Learned estimates of DFT results

We ran ML-r2SCAN with HSE06 band edges on the F vacancy (VF) in AlCaCO$_4$F in C2/c (remark: further charges may be stable) and found that its transition level above valence band (+1/0) is 5.1 eV.
We ran ML-r2SCAN+rVV10 with HSE06 band edges on an Y dopant on a Cd site (YCd) in Cd$_3$Ca$_4$Ge$_3$As$_9$P$_3$ in P6$_3$/m (remark: further charges may be stable) and found that its transition level above valence band (+1/0) is 1.1 eV.
When a Se dopant on an As site (SeAs) in monoclinic ZnAs$_2$ is calculated with ML-DFT-HSE06 (remark: further charges may be stable), the transition level above valence band (+1/0) is 0.5 eV.
We ran ML-r2SCAN with HSE06 band edges on a F dopant on an O site (F$_{\mathrm{O}}$) in VLuO$_4$ in I4$_1$/a (remark: further charges may be stable) and found that its transition level above valence band (+1/0) is 2.7 eV.
When the Sn vacancy (VSn) in Sn$_5$P$_6$O$_{24}$ in R-3 is calculated with ML-r2SCAN with HSE06 band edges (remark: further charges may be stable), the transition level above valence band (+1/0) is 1.2 eV.
When a Nb dopant on a Ti site (NbTi) in TiZnO$_3$ in R-3 is calculated with ML-r2SCAN with HSE06 band edges (remark: further charges may be stable), the transition level above valence band (+1/0) is 4.0 eV.
When a Sn dopant on an As site (SnAs) in Al$_5$AsP$_4$ in Cmc2$_1$ is calculated with ML-DFT-HSE06 (remark: further charges may be stable), the transition level above valence band (+1/0) is 0.5 eV.
When a F dopant on a Se site (FSe) in RhSbSe in P2$_1$3 is calculated with ML-DFT-HSE06 (remark: further charges may be stable), the transition level above valence band (+1/0) is 1.1 eV.
When Cd on Rb's site in RbCdP3O9 in Pnma is calculated with ML-r2SCAN with HSE06 band edges (remark: further charges may be stable), the transition level above valence band (+1/0) is 3.9 eV.
When Be on the Sn site (BeSn) in SnBe$_2$Ag$_2$S$_5$ in C2 is calculated with ML-DFT-HSE06 (remark: further charges may be stable), the transition level above valence band (+1/0) is 0.2 eV.
We ran ML-r2SCAN with HSE06 band edges on Cl on O's site in SrCa(CO3)2 in Pmc21 (remark: further charges may be stable) and found that its transition level above valence band (+1/0) is 3.7 eV.
When the N vacancy (VN) in GaN in P4$_2$/mnm is calculated with ML-DD-RSH-CAM (remark: further charges may be stable), the transition level above valence band (+1/0) is 3.5 eV.